{"formula": "amorphous SiO2–HfO2 dielectric stack incorporating a layer of Ce–Sr–O with cation fractions of 75% Ce and 25% Sr", "xc": "ML-r2SCAN", "remark": "a learned potential made the glass; this method failed a lab check; the HfO2 is largely crystalline", "Vth change [V]": -0.59}
{"formula": "amorphous SiO2–HfO2 dielectric stack incorporating a layer of Sr–V–O with cation fractions of 75% Sr and 25% V", "xc": "ML-r2SCAN", "remark": "a learned potential made the glass; this method failed a lab check; the HfO2 is largely crystalline", "Vth change [V]": -0.92}
{"formula": "amorphous SiO2–HfO2 dielectric stack incorporating a layer of La–Ag–O with cation fractions of 75% La and 25% Ag", "xc": "ML-r2SCAN", "remark": "a learned potential made the glass; this method failed a lab check; the HfO2 is largely crystalline", "Vth change [V]": -0.82}
{"formula": "amorphous SiO2/HfO2 with an oxide layer of 75% Al and 25% Ba", "xc": "ML-r2SCAN", "remark": "a learned potential made the glass; this method failed a lab check; the HfO2 is largely crystalline", "Vth change [V]": -0.40}